Estimates from a network trained on simulations for possibly hypothetical materials (not calculations)

When melt-quenched amorphous iron-tungsten-cobalt-phosphorus (58 at.% Fe, 10 at.% W, 5 at.% Co and 27 at.% P) is calculated with ML-DFT-r2SCAN (remark: a learned potential made the glass), the density is 8.51 g/cm³.